Machine-learning estimates, not calculations

crystal  symmetry  case  functional  remark  result
α-Al2O3  R-3c  Mg_Al-W_Al pair  ML-HSE06  -  binding energy, neutral complex from neutral partners 5.03 eV
Ga2O3  -  P_O–V_O complex carrying total charge -1, β-phase  ML-predicted HSE06  -  activation energy for migration 3.93 eV
monoclinic ZrO2  -  nearest-neighbor pair of a scandium atom occupying a zirconium site and molybdenum at a zirconium site  surrogate HSE06  -  energy released by the reaction Mo_Zr(+2) + Sc_Zr(-1) → Mo_Zr–Sc_Zr(+1) 0.53 eV
orthorhombic Si2N2O  -  nearest-neighbour pair of the C_Si substitutional defect and Ga substituting for Si  ML-HSE06  -  binding energy (positive if they attract) (Fermi level at mid-gap) 0.36 eV
monoclinic HfO2  P21/c  Na-on-Hf substitution in the first coordination shell of the Nb_Hf substitutional defect  estimated HSE06  shallow levels aren't counted  thermodynamic -2/-3 level above the valence band 4.52 eV
Ge  Fd-3m  migration of interstitial Ru, diamond-cubic, charge 0  ML-estimated HSE06  -  activation energy for migration 0.77 eV
rutile GeO2  -  N on the O sublattice in the first coordination shell of interstitial F  ML-HSE06  -  binding energy (positive if they attract) (N_O(0) + F_i(-1) → N_O–F_i(-1)) 0.19 eV
SnO2  -  +1 state of the Mn interstitial, rutile  estimated r2SCAN  -  migration barrier 0.67 eV